Formula & Method & Remark & Mass density [g/cm3] \\
\hline
Se-Ga-Ge glass (22 at.% Ga and 10 at.% Ge, balance Se) & ML-r2SCAN+rVV10 & a learned potential made the glass & 4.47 \\
melt-quenched amorphous Al–Ba–O (30.1 at.% Al, 12.3 at.% Ba and 57.5 at.% O) & ML-r2SCAN+rVV10 & a learned potential made the glass & 3.86 \\
S-Sb-Sc glass (23 at.% Sb and 6 at.% Sc, balance S) & ML-r2SCAN+rVV10 & a learned potential made the glass & 3.36 \\
Ta-B-Nb-N glass (29 at.% B, 8 at.% Nb and 5 at.% N, balance Ta) & ML-DFT-r2SCAN & a learned potential made the glass & 13.70 \\
tantalum yttrium strontium oxide glass (Ta$_{0.69}$Y$_{0.16}$Sr$_{0.15}$O$_{2.115}$) & ML-r2SCAN+rVV10 & a learned potential made the glass & 7.08 \\
lanthanum silicon hafnium aluminum oxide glass (La$_{0.68}$Si$_{0.15}$Hf$_{0.11}$Al$_{0.06}$O$_{1.63}$) & ML-r2SCAN+rVV10 & a learned potential made the glass & 6.03 \\
amorphous Si92Ca8 oxynitride with 70% N & ML-r2SCAN+rVV10 & a learned potential made the glass & 2.89 \\
glassy Ti-Ta-In (39 at.% Ta and 21 at.% In, balance Ti) & ML-r2SCAN+rVV10 & a learned potential made the glass & 9.96 \\
amorphous Li78In22 oxide & ML-r2SCAN+rVV10 & a learned potential made the glass & 3.92 \\
Se-Al-Te glass (34 at.% Al and 18 at.% Te, balance Se) & ML-r2SCAN+rVV10 & a learned potential made the glass & 4.23 \\
germanium tungsten indium oxide glass (Ge$_{0.68}$W$_{0.22}$In$_{0.1}$O$_{2.17}$) & ML-r2SCAN+rVV10 & a learned potential made the glass & 4.46 \\
amorphous B58Al31Zn11 oxide & ML-r2SCAN+rVV10 & a learned potential made the glass & 2.62 \\